Estimates, from a fitted model

Table. ML-estimated band gap [electron-volts].
SrIn2Se4 = 2.38
Zn2Al2Te5 = 2.46
CaLi2Nb2O7 (Cmcm) = 3.64
Ni3Bi7BrO13 = 2.49
La2.75Ho0.25NbO7 = 3.80
HgSe4Y2 = 1.30
Na2.85K0.15PrAs2 (P-3m1, no. 164) = 1.07
La10Y8.91Sb0.09S27 = 2.17
PtAs1.2Sb0.8 = 0.30
Na2In2SiTe6 = 1.76
Ta2.13K6Nb1.87S25 = 1.98
BaAg2SnSe3S = 1.51
Sn3Ge2(PS4)4 = 2.38
MoSe2O9 = 3.35
La5Ta2O12 = 4.26
ordered Mg0.5Hg0.5GeP2 = 1.78